Machine-learning estimates, not calculations

With ML-estimated r²SCAN+rVV10, we obtain for F-43m AlP(110) on I-42d CuAlS2(110) an ideal work of separation of 1.9 J m⁻².

With ML-estimated r²SCAN+rVV10, we obtain for the ZnTiO3(0001)/PbS(111) interface an ideal work of separation of 0.7 J m⁻².

With ML-estimated r²SCAN+rVV10, we obtain for the Ni3B(010)/LaNi2(111) interface an ideal work of separation of 3.7 J m⁻².

Calculations on P42/mnm Ti2N(110) on I41md TaP(001) with ML-estimated r²SCAN+rVV10 yield an ideal work of separation of 4.3 J m⁻².

Calculations on R-3m RbDyS2(10-14) on Pm-3m BaZrO3(110) with ML-estimated r²SCAN+rVV10 yield an ideal work of separation of 0.9 J m⁻².

With ML-estimated r²SCAN+rVV10, we obtain for the Nb4AlC3(0001)/SnF3(111) interface (remark: this method failed a lab check: work of separation) an ideal work of separation of 1.5 J m⁻².

With ML-estimated r²SCAN+rVV10, we obtain for the Ba3V2O8(0001)/SiSe2(100) interface an ideal work of separation of 0.2 J m⁻².

With ML-estimated r²SCAN+rVV10, we obtain for the Ca4Al6O13(100)/cubic GaN(100) interface an ideal work of separation of 2.3 J m⁻².